SiGe (Ge fraction 0.21875)/Si0.71875Ge0.15625Sn0.125 heterojunction, strained to Si0.34375Ge0.65625 (001); ML-HSE06 + spin-orbit coupling (remark: this method failed a lab check); conduction band offset (Si0.71875Ge0.15625Sn0.125 relative to Si0.78125Ge0.21875): 0.23 eV
InAsSb (Sb fraction 0.25)/InAs heterojunction, strained to GaSb (001); ML-HSE06 + spin-orbit coupling (remark: this method failed a lab check); conduction band offset (InAs relative to InAs0.75Sb0.25): -0.07 eV
GaAsSb (Sb fraction 0.625)/InAlAs (In fraction 0.375) heterojunction, strained to GaAs0.375Sb0.625 (110); ML-HSE06 + spin-orbit coupling (remark: this method failed a lab check); conduction band offset (In0.375Al0.625As relative to GaAs0.375Sb0.625): 0.04 eV
CdSe/MgS heterojunction, strained to ZnTe (001); ML-HSE06 + spin-orbit coupling (remark: this method failed a lab check); conduction band offset (MgS relative to CdSe): 1.46 eV